Machine-learned estimates follow: all values approximate what the named method would give, and none is a calculation or measurement. Some random noise has been added.

This section concerns a layer of Nb(110) on a substrate of LiYF4(101) (scheelite type) with H at 3.3 atoms per nm² sandwiched between them (remark: this method failed a lab check: a work of adhesion's change between two substrates), whose work of separation after relaxation in ML-estimated r2SCAN+rVV10 is about 1.0 J/m2.
Our ML-estimated r²SCAN estimate of the relaxed work of adhesion for HfC(001) (rock salt type) covered first with 3.7 Cl atoms per square nanometre and then with Cd(0001) (remark: not checked against measurements) is about 0.9 J/m2.
Our ML-estimated r2SCAN+rVV10 estimate of the relaxed work of separation (cost per unit area of detaching the film, with the impurity on the more favourable face) for the Pd(111)/La2O3(0001) (A-type sesquioxide type) boundary decorated with 11.2 atoms/nm² of Cl (remark: this method failed a lab check: a work of adhesion's change between two substrates) is 1.1 J/m2.
Note on a layer of Mo(110) on a substrate of Sr-terminated SrHfO3(010) (orthorhombic perovskite type) with Zr at a coverage of 0.22 ML sandwiched between them (remark: not checked against measurements): relaxed work of separation with ML-estimated r²SCAN is 1.2 J/m2.
In this work, the work of separation (relaxed, with the impurity staying on whichever surface gives the lower energy) for NiAl(110) on N-terminated Ta2N(-12-11) (ε-Fe2N type) with a sheet density of 8.8e14 S atoms per cm² trapped beneath the film (remark: not checked against measurements) at the ML-estimated r²SCAN level is about 1.06 J/m2.
Property: relaxed work of separation; system: Mo(110) in contact with La2SiO5(-101) (X1 oxyorthosilicate type) across an interface containing 3.5 atoms of F per square nanometre (remark: not checked against measurements); ML-estimated r²SCAN value: 0.9 J/m2.
Result for the Cr(110)/VN(110) (rock salt type) stack with P at a coverage of 1/4 ML between the layers (remark: this method has passed no lab check, and failed one on pairs that react), ML-estimated r2SCAN+rVV10 level, relaxed work of separation (cost per unit area of detaching the film, with the impurity on the more favourable face): 2.0 J/m2.
Here the work of separation for Pd(001) deposited over O at an areal density of 6.8 nm^-2 on SrMoO3(110) (cubic perovskite type) (remark: this method has passed no lab check, and failed one on pairs that react) is given by ML-estimated r2SCAN+rVV10 as 0.77 J/m2.
Using ML-estimated r²SCAN, we find that the interfacial work of separation for the Ag(001)/TiN(110) (rock salt type) boundary decorated with H at a dose of 1.1e15 cm^-2 (remark: not checked against measurements) is about 0.9 J/m2.
Based on ML-estimated r²SCAN, the work of separation for the W(110)/TiSi-terminated Ti5Si3(10-11) (Mn5Si3 type) junction incorporating O impurities at 1.3e15 cm⁻² (remark: not checked against measurements) is estimated at about 0.81 J/m2.
The entry for the Na(110)/TaB(111) (CrB type) boundary decorated with Ti at a dose of 4.9e14 cm^-2 (remark: not checked against measurements) records the ML-estimated r²SCAN relaxed adhesion energy (work per area to split the interface, minimized over which surface keeps the impurity) as 1.1 J/m2.
